Estimated by a model fitted to DFT

Crystal & Functional & Remark & Result \\
\hline
Pnma Co2Si(001) on Fd-3m ZnAl2S4(110) & estimated r2SCAN+rVV10 & this method failed a lab check: work of separation & work of interfacial separation 1.7 J/m² \\
Pm-3m CoAl(100) on P63/mmc ScTe(10-11) & estimated r2SCAN+rVV10 & - & work of interfacial separation 4.1 J/m² \\
Pd(111) on ThO2(111) (fluorite structure) & estimated r2SCAN+rVV10 & this method failed a lab check: a work of adhesion's change between two substrates & work of separation (WoS) 1.3 J/m² \\
cubic Rb2SnCl6(110) with an orthorhombic Bi2Al4O9(100) overlayer & estimated r2SCAN+rVV10 & - & work of interfacial separation 0.2 J/m² \\
tetragonal RuO2(100) with a hexagonal Sr(10-10) overlayer & estimated r2SCAN+rVV10 & - & work of interfacial separation 3.5 J/m² \\
tetragonal MgTa2O6(101) with a cubic HoRh(110) overlayer & estimated r2SCAN+rVV10 & this method failed a lab check: work of separation & work of interfacial separation 1.8 J/m² \\
SnO2(110) (rutile type) with a NiAl(110) overlayer & estimated r2SCAN+rVV10 & this method failed a lab check: a work of adhesion's change between two substrates & work of separation (WoS) 1.8 J/m² \\
cubic NdPdBi(100) with a cubic MgO(100) overlayer & estimated r2SCAN+rVV10 & - & work of interfacial separation 0.6 J/m² \\
orthorhombic Pd3S(111) with a cubic NbN(100) overlayer & estimated r2SCAN+rVV10 & - & work of interfacial separation 2.3 J/m² \\
tetragonal TaP(101) with a trigonal Ti2O(10-10) overlayer & estimated r2SCAN+rVV10 & - & work of interfacial separation 4.4 J/m² \\
monoclinic Nb2Se3(10-1) with a hexagonal Be(10-11) overlayer & estimated r2SCAN+rVV10 & - & work of interfacial separation 0.5 J/m² \\
rhombohedral KYS2(10-14) with a cubic Li2S(110) overlayer & estimated r2SCAN+rVV10 & - & work of interfacial separation 0.7 J/m² \\
orthorhombic V2C(010) with an orthorhombic Ni3B(001) overlayer & estimated r2SCAN+rVV10 & - & work of interfacial separation 5.7 J/m² \\
orthorhombic Si2CN4(100) with a trigonal CdAs2O6(10-10) overlayer & estimated r2SCAN+rVV10 & - & work of interfacial separation 1.8 J/m² \\
PbO(001) (litharge type) with a La(111) overlayer & estimated r2SCAN+rVV10 & this method failed a lab check: a work of adhesion's change between two substrates & work of separation (WoS) 0.6 J/m² \\
TaN(11−20) (ε-TaN structure) with a Ce(001) overlayer & estimated r2SCAN+rVV10 & this method has passed no lab check, and failed one on pairs that react & work of separation (WoS) 3 J/m² \\
cubic Ag(110) with an orthorhombic Cr3C(010) overlayer & estimated r2SCAN+rVV10 & - & work of interfacial separation 3.1 J/m² \\
Pm-3m TaIr3(100) on Fd-3m YIr2(110) & estimated r2SCAN+rVV10 & - & work of interfacial separation 4.8 J/m² \\
P-4m2 AlInAs2(100) [zincblende (110)] on I4/mmm Pr2O2Te(103) & estimated r2SCAN+rVV10 & - & work of interfacial separation 0.9 J/m² \\
cubic LaRu2(100) with a cubic ScPd3(100) overlayer & estimated r2SCAN+rVV10 & - & work of interfacial separation 3.4 J/m² \\
orthorhombic Fe3Al2Si4(001) with a cubic TiRu(110) overlayer & estimated r2SCAN+rVV10 & - & work of interfacial separation 4.2 J/m² \\
cubic NaBr(110) with a W(110) [Pm-3n] overlayer & estimated r2SCAN+rVV10 & this method failed a lab check: work of separation & work of interfacial separation 0.7 J/m² \\
R-3m PtCoO2(0001) on R-3 MgTiO3(0001) & estimated r2SCAN+rVV10 & this method failed a lab check: work of separation & work of interfacial separation 2.6 J/m² \\
cubic NbC(100) with an orthorhombic Ru5Si3(010) overlayer & estimated r2SCAN+rVV10 & - & work of interfacial separation 3 J/m² \\
cubic PdSb2(111) with a hexagonal Cd(0001) overlayer & estimated r2SCAN+rVV10 & - & work of interfacial separation 1.8 J/m² \\
P41212 SiO2(001) on R-3c InBO3(10-14) & estimated r2SCAN+rVV10 & - & work of interfacial separation 1.8 J/m² \\
cubic GdSb(100) with a hexagonal Ti2InN(0001) overlayer & estimated r2SCAN+rVV10 & - & work of interfacial separation 2.9 J/m² \\
cubic LuRh2(111) with an orthorhombic Fe3C(010) overlayer & estimated r2SCAN+rVV10 & - & work of interfacial separation 4.7 J/m² \\